Machine-learning estimates, not calculations

formula & method & remark & work of separation [J/m²] \\
\hline
Ga(010) on PbF2(111) (fluorite structure) & surrogate r2SCAN+rVV10 & this method failed a lab check: a work of adhesion's change between two substrates & 0.8 \\
HfMo2(110) [Fd-3m]/LuIr2(110) [Fd-3m] & surrogate r2SCAN+rVV10 & - & 6.3 \\
P63/mmc CaIn2P2(0001) on F-43m GaAs(111)B & surrogate r2SCAN+rVV10 & - & 1.6 \\
La2O3(0001) [P-3m1]/NaTmS2(0001) [R-3m] & surrogate r2SCAN+rVV10 & - & 0.6 \\
Ni2B(101) [I4/mcm]/NbAs(001) [I41md] & surrogate r2SCAN+rVV10 & - & 4.6 \\
BAs(100) [F-43m]/SiO2(001) [I-42d] & surrogate r2SCAN+rVV10 & - & 1.8 \\
Pm-3m YbIn(100) on Fd-3m ZrW2(110) & surrogate r2SCAN+rVV10 & - & 3.6 \\
Ti2O(01-11) [P-3m1]/TiRu(100) [Pm-3m] & surrogate r2SCAN+rVV10 & - & 4.3 \\
ZrB2(0001) [P6/mmm]/Ni2In3(10-10) [P-3m1] & surrogate r2SCAN+rVV10 & - & 3.5 \\
TaAs(103) [I41md]/CuInS2(110) [I-42d] & surrogate r2SCAN+rVV10 & this method failed a lab check: work of separation & 0.7 \\
Hf2Te(001) [C2/m]/HgF2(110) [Fm-3m] & surrogate r2SCAN+rVV10 & this method failed a lab check: work of separation & 2.2 \\
Al5C3N(0001) [P63/mmc]/RbPrSe2(0001) [R-3m] & surrogate r2SCAN+rVV10 & - & 0.3 \\